Estimates, from a fitted model

For each compound: ML-estimated polycrystalline shear modulus [GPa]; ML-estimated compression modulus [GPa]; ML-estimated mean atomic volume [Å³]; ML-estimated highest optical phonon frequency [THz]; ML-estimated linear expansion coefficient [10⁻⁶/K]
SiAsS0.08Se0.92 14 22.2 24.7 15.9 14.1
SiNiCr2 90 176 11.61 10.2 11.7
Te0.89Al0.11 (space group Fd-3m) 13 24.6 33.3 8.20 19.4
ZrMnMo 59 169 16.68 9.34 8.2
LiCaPS4 18 35.7 21.5 17.7 16.6
Ba0.42Ni4Sn2.58Sb9.42 41 78 23.2 6.63 13.5
CaGd2Ga2O7 63 145 12.71 21.8 9.2
FeInZr 59 115 18.09 7.63 12.1
AsS4Tm 19 42.5 23.1 13.2 11.6
BaCa5O6 (space group C2/m) 67 104 15.07 13.4 13.3
C0.98Si0.02 480 413 5.99 41.5 1.5
K3Dy2Zn10 16 34.7 23.5 6.19 24.5
Ni5Al 78 177 11.27 10.5 12.3